A fitted model's guesses for known or invented materials (not first-principles results)

1. SnNi2Y (space group P6_3/mmc): ML-r2SCAN wavelength of the dip in R(λ) 436 nm
2. Y4N2S3 (space group C2/m), at 300 K: ML-r2SCAN+rVV10 heat-capacity-weighted mean anharmonic linewidth relative to frequency (%) 1.00
3. MoO3 (space group P4/nmm): ML-r2SCAN shifted to the HSE06 gap static refractive index n(0) 2.54
4. Mo8Mn7BaSe24 (space group P2): ML-r2SCAN+U m_e* along c 4.6 m0
5. MgCN2 (space group R-3m), (10-14) face, from the bulk band edges: ML-HSE06 CBM depth below vacuum 1.09 eV
6. C11H16NO5P (space group P-1): ML-r2SCAN+rVV10 energy separation ΔE to the next valence band 0.048 eV
7. Ni4AsHWO11 (space group P1): ML-r2SCAN+U bandgap pressure coefficient α_P -16 meV/GPa
8. Sr7La8SiAu8 (space group P-1): ML-r2SCAN universal elastic anisotropy index 0.65
9. InTlBr3 (space group P2_1/c): ML-r2SCAN+rVV10 bandgap pressure coefficient α_P -156 meV/GPa
10. RuMoYP2 (space group I-4m2): ML-r2SCAN atomic volume 16.4 Å³ per atom
11. Ba4Mo3O12(AsO4) (space group C2): ML-r2SCAN separation between the lowest conduction band and the next one of the same spin 0.71 eV
12. BaV2F12 (space group P-1): ML-r2SCAN+rVV10 bandgap pressure coefficient α_P -13 meV/GPa
13. KSr3IrO6 (space group R-3c): ML-r2SCAN shifted to the HSE06 gap n(589 nm) 1.94
14. MnAlAsO6 (space group I-42m): ML-r2SCAN+U stiffness coefficient c33 388 GPa
15. MoInN3 (space group P2_1/m): ML-r2SCAN vibrational frequency with the highest IR intensity 633 cm⁻¹
16. Sc4COS2 (space group P2/m): ML-r2SCAN longitudinal wave speed c_L 8.23 km/s